Surrogate-model predictions

| compound | theory | remark | work of separation [J/m²] |
|---|---|---|---|
| beryllium telluride (110)/Ca3GeO(121) interface | ML-estimated r²SCAN+rVV10 | - | 0.81 |
| YGa2(11-20)/chromium(110) interface | ML-estimated r²SCAN+rVV10 | - | 3.03 |
| mercuric iodide (001)/silicon carbide (111)B (F-43m) interface | ML-estimated r²SCAN+rVV10 | - | 0.84 |
| Bi4Se3(0001)/scandium diboride (11-20) interface | ML-estimated r²SCAN+rVV10 | - | 1.8 |
| beryllium(0001)/osmium dioxide (101) | ML-estimated r²SCAN+rVV10 | this method has passed no lab check, and failed one on pairs that react | 3.82 |
| Pd16S7(110)/HoNiSb(110) interface | ML-estimated r²SCAN+rVV10 | this method failed a lab check: work of separation | 2.77 |
| Zr3Te(101)/tetragonal germanium dioxide (110) interface | ML-estimated r²SCAN+rVV10 | this method failed a lab check: work of separation | 2.16 |
| diplatinum silicide (112)/cobalt digermanide (111) interface | ML-estimated r²SCAN+rVV10 | - | 2.47 |
| P4/mmm NbRu(110) on Pm-3m ScPd3(100) | ML-estimated r²SCAN+rVV10 | - | 4.1 |
| Pm-3m TiRu(111) on R-3m PdCoO2(01-15) | ML-estimated r²SCAN+rVV10 | - | 4.73 |
| tin dioxide (100)/potassium hexafluorosilicate (110) interface | ML-estimated r²SCAN+rVV10 | - | 0.34 |
| thorium mononitride (111)/LaZn(100) interface | ML-estimated r²SCAN+rVV10 | - | 2.31 |
| Pm-3m YPt3(111) on I4/mcm Ta2Si(112) | ML-estimated r²SCAN+rVV10 | - | 4.14 |
| aluminum(111)/YGa2(10-11) interface | ML-estimated r²SCAN+rVV10 | - | 1.77 |
| sodium(110)/V3Sn(111) interface | ML-estimated r²SCAN+rVV10 | - | 1.2 |
| MgRh2O4(111)/Al5C3N(0001) interface | ML-estimated r²SCAN+rVV10 | - | 2.16 |
| Ta3B2(100)/nickel fluoride (110) interface | ML-estimated r²SCAN+rVV10 | this method failed a lab check: work of separation | 1.41 |
| calcium(001)/tantalum pentoxide (100) | ML-estimated r²SCAN+rVV10 | this method failed a lab check: a work of adhesion's change between two substrates | 1.74 |
| P-62m Pt2Ge(11-21) on Pm-3m HfIr3(111) | ML-estimated r²SCAN+rVV10 | - | 3.85 |
| ThIr5(10-10)/hexagonal cadmium selenide (10-10) interface | ML-estimated r²SCAN+rVV10 | this method failed a lab check: work of separation | 1.88 |
| Ag(001) on SiC(110) (zinc blende structure) | ML-estimated r²SCAN+rVV10 | this method failed its lab check | 1.92 |
| Pd2B(101)/Ba3As2O8(01-12) interface | ML-estimated r²SCAN+rVV10 | this method failed a lab check: work of separation | 0.63 |
| vanadium monoboride (010)/KSnAs(10-10) interface | ML-estimated r²SCAN+rVV10 | this method failed a lab check: work of separation | 2.58 |
| P63/mcm Zr5Ge3(10-10) on I-42d AgGaSe2(110) | ML-estimated r²SCAN+rVV10 | this method failed a lab check: work of separation | 2.54 |
| scandium trialuminide (110)/osmium(10-11) interface | ML-estimated r²SCAN+rVV10 | - | 4.39 |
| Ba3GeO(010)/copper zinc germanium sulfide (001) interface | ML-estimated r²SCAN+rVV10 | - | 1.13 |
| R-3m NaErS2(10-14) on P63/mmc MoSe2(0001) | ML-estimated r²SCAN+rVV10 | - | 0.32 |
| strontium pyroborate (001)/sodium magnesium fluoride (010) interface | ML-estimated r²SCAN+rVV10 | - | 0.94 |
| NbGa3(112)/rhombohedral molybdenum disulfide (0001) interface | ML-estimated r²SCAN+rVV10 | this method failed a lab check: work of separation | 0.6 |
| AuSn(10-10)/VNi3(101) interface | ML-estimated r²SCAN+rVV10 | - | 3.18 |
| I4/mmm NbPd3(101) on I4/mmm Bi2O2Te(103) | ML-estimated r²SCAN+rVV10 | this method failed a lab check: work of separation | 2.91 |
| pentatitanium trisilicide (10-11)/copper niobium sulfide (110) interface | ML-estimated r²SCAN+rVV10 | this method failed a lab check: work of separation | 2.17 |